Estimates, from a fitted model

# ML-estimated heat conductivity [W/(m K)]; ML-estimated Young's modulus [GPa]; ML-estimated bulk modulus [GPa]; ML-estimated formation enthalpy per atom [eV per atom]
V2PdSe6, 4.7 44.0 41.9 -0.61
Bi2Te2.57S0.43, 1.0 48.7 37.3 -0.18
Ca0.4Sr0.6F2, 4.0 91 72 -4.2
TlI0.75Br0.25, 0.37 23.2 18.8 -0.71
SbTe2H, 1.6 29.6 22.0 -0.02
K2Ag2Sb2Te5, 0.43 24.8 20.3 -0.42
Na5TaO5 (C2/m), 2.5 81 61 -2.3
Cd4Ga2S7, 2.5 52 51 -0.8
Li2TiSO6, 2.9 112 63 -2.4
Cs2RbFe3F12, 1.7 48.0 34.8 -2.8
Ge0.99Ti0.02Te0.95Se0.05, 1.4 53 36.5 -0.21
InH9Y3Cl3, 1.5 55 37.1 -1.0
Cs3ScCd2Cl10, 0.61 32.4 24.5 -2.1
Ba5V4O15, 1.9 77 59 -3.0
Cd3InAs, 4.3 46.3 47.0 -0.06
Li0.6CoOSe (R-3m), 6.3 74 73 -1.1